ML-r2SCAN+rVV10 with HSE06 band edges predicts that a TaAs(101)/CaSnF6(01-12) stack (remark: this method failed a lab check) has an electron injection barrier of 1.00 eV.
ML-r2SCAN predicts that tetragonal MgHf2Co [#99] has a compression modulus of 93 GPa.
ML-HSE06 predicts that triclinic Tl4OF11 [#1] has an electronic contribution to the dielectric constant of 3.14.
ML-r2SCAN with HSE06's shift gives amorphous Zr46O39Al11Na4 oxide (remark: a learned potential made the glass; this method failed a lab check) a predicted Tauc gap of 5.14 eV.
ML-r2SCAN predicts that triclinic Nd6Ge5Pb3SeS17 [#2] has a static εr of 24.7.
ML-r2SCAN predicts that TiTl on amorphous ZrO2 (remark: a learned potential made the glass; this method failed a lab check) has an effective work function (EWF) of 3.80 eV.
ML-r2SCAN predicts that a rhombohedral Ho2RuZn3(02-21) slab [#166] has an electron work function of 3.51 eV.
ML-r2SCAN+rVV10 with HSE06 band edges gives CuZn(110) in contact with CaMoO4(112) (scheelite structure) an electron injection barrier of 0.71 eV.